Estimated by a model fitted to DFT

| formula | system | functional | pair binding energy for Fermi level at the conduction band minimum (positive means attraction) [eV] |
|---|---|---|---|
| monoclinic hafnia | nearest-neighbor Ta_Hf–Mn_Hf pair | ML-estimated HSE06 | -0.22 |